ML estimates for possibly hypothetical materials.

ML-DFT (r2SCAN) run on Sr₁₃GeO₁₇ (Pmma), temperature: 300 K finished: C_V/V = 2.15 MJ/(m³ K)
ML-DFT (r2SCAN) run on Rb2ZrO3 (Cmcm), at 300 K finished: C_V/V = 1.81 MJ/(m³ K)